Neural-network predictions for real and hypothetical materials (not calculations):

[ML-DFT-r2SCAN] Zn8Sr in I4/mmm: transverse acoustic velocity = 1.69 km s⁻¹
[ML-DFT-r2SCAN] Zr4GeC2Sb in P-6m2: interband ε_2 at 5 eV = 10.2
[ML-DFT-r2SCAN] AlBi3PIr5Rh9 in P4/mmm: interband ε_2 at 1 eV = 41.0
[ML-r²SCAN+rVV10 with HSE06 band edges] Mo3B2(110) [P4/mbm] on top of GeTe(11-20) [R3m] (remark: this method failed a lab check): φ_Bp = 0.10 eV
[ML-r²SCAN shifted to the HSE06 gap + spin-orbit coupling] C14H18N2O in P-1: index of refraction at 589 nm = 1.79
[ML-DFT-r2SCAN] IrZr3Y3Te2 in P-62m: reflectance at 633 nm = 52.0 %
[ML-DFT-r2SCAN] Al3Fe3Ir2Pt4 in P4/mmm: r.m.s. Fermi speed = 4.60 ×10⁵ m/s
[ML-r²SCAN+rVV10] YbRbCs2Br6 in Fm-3m: conduction-band density-of-states effective mass = 8.1 m_0